Rough figures, taken from calculations and perturbed at random.

We consider Al-vacancy-assisted migration of Al-site Zn in θ-Al<sub>2</sub>O<sub>3</sub> (C2/m, q=-4) (remark: The guest and the vacancy have formal charges of one sign, so they may repel, and be kept together only by the definition), for which the approximate r²SCAN max. E<sub>TS</sub> over solute jumps is 1.70 eV.
In this work, the conduction band step from BaNiF<sub>6</sub> to RbDyS<sub>2</sub> for R-3m RbDyS2(0001) on R-3m BaNiF6(11-20) (remark: 4f levels left out) at the approximate r²SCAN+rVV10 with HSE06 band edges level is about 2.2 eV.
Using approximate r²SCAN, we find that the trap level E<sub>t</sub> − E<sub>v</sub> (0/1-) for C on N's site next to Hf on Al's site in wurtzite AlN (P63mc) is about 5.0 eV.
The approximate HSE06 functional places the E<sub>bind</sub> for (Y<sub>Al</sub>-Zr<sub>Al</sub>)<sup>0</sup> from Y<sub>Al</sub><sup>0</sup> + Zr<sub>Al</sub><sup>0</sup> (positive if bound) for Y on Al's site next to Zr on Al's site in α-Al2O3 (R-3c) at about 0.73 eV.
In approximate r²SCAN+rVV10 with HSE06 band edges, the valence band step from WS<sub>2</sub> to PbTi<sub>3</sub>O<sub>7</sub> associated with a PbTi<sub>3</sub>O<sub>7</sub> (001)/WS<sub>2</sub> (0001) stack is about -0.8 eV.
Entry for a Ta<sub>3</sub>Pb/a-SiO<sub>2</sub> stack (remark: a learned potential made the glass): approximate r²SCAN unrelaxed W<sub>sep</sub> = about 0.4 J m-2.
With the approximate r²SCAN functional, the minimum energy found with respect to the nearest pair for charge -3 and defect–defect distance 4.52 Å for the Ga vacancy adjacent to a N atom occupying a P lattice site (V<sub>Ga</sub>–N<sub>P</sub>) in zinc-blende GaP (F-43m) (remark: N_P–v_Ga can rearrange into a lower defect) works out to about 0.78 eV.
For reference, the approximate r²SCAN energy required to form a vacancy for Ta-vacancy-assisted migration of Ta-site Si in bcc Ta (Im-3m) is about 2.97 eV.
This section concerns Na as an interstitial at the interface of Si0.5Ge0.5 on Si(111) (1.95×10¹⁴ per cm²) (remark: the alloy is an ordered stand-in), whose segregation energy from bulk Si<sub>0.5</sub>Ge<sub>0.5</sub> in approximate HSE06 is about 0.0 eV.
At the approximate r²SCAN level, the [0 0 1] migration barrier for migration of the P interstitial in polar orthorhombic HfO<sub>2</sub> (Pca2<sub>1</sub>, q=+5) is 1.3 eV.
Density functional theory with approximate r²SCAN puts the trap level E<sub>t</sub> − E<sub>v</sub> (3+/2+) for C on O's site next to S on O's site in α-quartz SiO2 (P3221) (remark: C_O–S_O(+3) may not be converged; the host may rearrange around C_O–S_O(+2)) at -0.9 eV.
We report the approximate HSE06 E<sub>bind</sub> for neutral defects (positive if bound) for the O vacancy adjacent to a Ge atom occupying a Si lattice site (V<sub>O</sub>–Ge<sub>Si</sub>) in low quartz (SiO<sub>2</sub>) as about 1.5 eV.
Here the E<sub>bind</sub> for (F<sub>O</sub>-N<sub>O</sub>)<sup>0</sup> from F<sub>O</sub><sup>1+</sup> + N<sub>O</sub><sup>1-</sup> (positive if bound) for F on O's site next to N on O's site in rutile SnO2 (P42/mnm) is given by approximate HSE06 as 0.97 eV.
For a system consisting of Al on Hf's site next to interstitial H in HfO2 (Pca21), the approximate HSE06 E<sub>bind</sub> for neutral defects (positive if bound) is about 4.9 eV.
The approximate r²SCAN+rVV10 with HSE06 band edges valence band step from Mo<sub>0.5</sub>W<sub>0.5</sub>S<sub>2</sub> to ZrSe<sub>2</sub> for Mo0.5W0.5S2 on ZrSe2 (remark: this method failed a lab check: barrier for holes) is about -0.31 eV.
With the approximate r²SCAN functional, the ΔE<sub>seg</sub> (deepest site) for Co dissolved in Cu at 550 K works out to 0.03 eV.
System: P for Si in plane 4 (site 1, with 4 Si as neighbours) at a contact of amorphous Pt0.50Si0.50 on Si, sample 3; functional: approximate r²SCAN (VASP, relaxed, k points: 4, spin orbit: False); change in electron Schottky barrier height: -0.98 eV.
Approximate HSE06 predicts the E<sub>bind</sub> for neutral defects (positive if bound) for a vacancy of Ge next to a vacancy of Ge in diamond-cubic Ge (Fd-3m) (remark: v_Ge–v_Ge(0) may not be converged) to be about 1.5 eV.
